{"formula": "ZnMnTe2", "sg": "P-4m2", "xc": "ML-HSE06", "electronic part of the relative permittivity (εel)": 6.75}
{"formula": "orthorhombic Mg2YIr2", "sg": "Cmmm", "xc": "ML-r²SCAN", "predicted bandgap energy [eV]": 0.00}
{"formula": "TaN-terminated ε-TaN-type tantalum nitride (11−21) with an osmium(0001) overlayer", "xc": "ML-r2SCAN+rVV10", "remark": "this method failed a lab check", "work of separation [J/m2]": 3.91}
{"formula": "triclinic ZnCdGe2P4", "sg": "P1", "case": "at a temperature of 300 K", "xc": "ML-r²SCAN", "lattice thermal conductivity without isotope scattering [W/mK]": 18.4}
{"formula": "AgBeB3O6", "sg": "Pc", "xc": "ML-r²SCAN", "electronic part of the relative permittivity at the r²SCAN level": 2.89}
{"formula": "LaCd(110) contact on copper gallium diselenide (110)", "xc": "ML-r2SCAN+rVV10 with HSE06 band edges", "remark": "this method failed a lab check", "electron barrier height [eV]": 0.23}
{"formula": "orthorhombic RbKHfO3", "sg": "Cmcm", "xc": "ML-r²SCAN", "hole effective mass [m0]": 2.59}
{"formula": "amorphous gallium oxide on SiGe", "xc": "ML-r2SCAN with hybrid band edges", "remark": "a learned potential made the glass; this method failed a lab check", "barrier height for electrons going from SiGe to Ga2O3 [eV]": -0.33}
{"formula": "CaZr0.5Ge0.5O3/sodium antimonate heterojunction, strained to SrHfO3 (001)", "xc": "an ML model of a dielectric-dependent hybrid + spin-orbit coupling", "remark": "this method failed a lab check", "barrier height for electrons going from CaZr0.5Ge0.5O3 to NaSbO3 [eV]": -3.61}
{"formula": "cubic Zn (zinc metal)", "sg": "Fd-3m", "case": "dilute-limit V incorporation", "xc": "ML-r²SCAN", "enthalpy of dissolution of the solute from its elemental form [eV]": 0.43}
{"formula": "non-crystalline Sb4Se80Te16", "xc": "ML-r2SCAN+rVV10", "remark": "a learned potential made the glass", "Young's modulus [GPa]": 13.8}
{"formula": "tetragonal VW7", "sg": "P4/mmm", "xc": "ML-r²SCAN", "shear modulus [GPa]": 146}
{"formula": "tetragonal CaPd8", "sg": "I4/mmm", "xc": "ML-r²SCAN", "predicted bandgap energy [eV]": 0.00}
{"formula": "orthorhombic CsNa3Ta12O32", "sg": "P222", "xc": "ML-HSE06", "enthalpy of formation [eV atom⁻¹]": -2.86}
{"formula": "hexagonal ZnS (zinc monosulfide)", "sg": "P63mc", "case": "Cl incorporated on the S sublattice", "xc": "ML-r2SCAN with HSE06 band edges", "remark": "further charges may be stable", "transition level ε(+/0) measured from the VBM [eV]": 3.37}
{"formula": "cubic NiGa", "sg": "Pm-3m", "case": "(110) surface", "xc": "ML-RPBE", "RPBE-calculated oxygen adsorption energy ΔE_O* [eV]": 0.69}